Surrogate-model predictions

Compound; Case; Method; Remark; Result
α-quartz SiO2; V_O defect as a nearest neighbour of an interstitial H atom; ML-predicted HSE06; shallow levels aren't counted; transition level above valence band (0/-1) 5.58 eV
rock-salt MgO; C_Mg-P_Mg complex; estimated HSE06; shallow levels aren't counted; thermodynamic -2/-3 level above the valence band 5.88 eV